ML-r2SCAN+rVV10 predicts that Li(NH3)5F2·NH3 (space group P2_1) has a hole effective mass mh* of 14.8 m₀.
ML-r²SCAN predicts that MgScZrN3 (space group C2/m) has a hole effective mass mh* of 0.70 m₀.
ML-r2SCAN+rVV10 predicts that P32H28Cl2CuN4O2 (space group P-1) has a hole effective mass mh* of 11.0 m₀.
ML-r2SCAN+rVV10 gives KBaSbSO3 (space group P2_1/m) a hole effective mass mh* of 2.28 m₀.
ML-r2SCAN+U+rVV10 gives Li2VI4 (space group Cmmm) a hole effective mass mh* of 4.2 m₀.
ML-r²SCAN gives Ra8Ho3ScCu4O18 (space group Cm) a hole effective mass mh* of 2.81 m₀.
ML-r2SCAN+U gives Sr7CaCo8I8O16 (space group I4_1/a) a hole effective mass mh* of 4.7 m₀.
ML-r2SCAN+rVV10 gives CsGaAsH (space group P3m1) a hole effective mass mh* of 0.61 m₀.
ML-r2SCAN+U+rVV10 gives RbPbCrCl6 (space group P312) a hole effective mass mh* of 12.2 m₀.
ML-r²SCAN predicts that GaNbO4 (space group Pbcn) has a hole effective mass mh* of 2.51 m₀.
ML-r2SCAN+U+rVV10 predicts that UNiCl6 (space group C2/m) has a hole effective mass mh* of 13.7 m₀.
ML-r2SCAN+rVV10 predicts that Ho(OH)2Br (space group P21/m) has a hole effective mass mh* of 1.21 m₀.
ML-r2SCAN+rVV10 gives Cs2RbY3Fe3Se9 (space group Ama2) a hole effective mass mh* of 7.8 m₀.
ML-r2SCAN+rVV10 gives C6H18F4O2P2Si (space group P21/c) a hole effective mass mh* of 15.5 m₀.
ML-r²SCAN predicts that LiTiNiAl (space group F-43m) has a hole effective mass mh* of 1.17 m₀.
ML-r2SCAN+U gives Rb3Mn2SbO6 (space group C2/m) a hole effective mass mh* of 8.4 m₀.